Predictions of a model fitted to DFT for possibly hypothetical materials

Formula; Symmetry; Functional; Stiffness coefficient c13 [GPa]
Y4ZrSb2Se; P2/m; ML-r2SCAN+rVV10; 50
CrGeAsO; Pmc21; ML-r2SCAN; 27
silver molybdenum rhodium oxide Ag2Mo3Rh2O3; Pnma; ML-r2SCAN; 132
Sc-Ag-Al-Sn compound ScAgAlSn; Pmmm; ML-r2SCAN; 56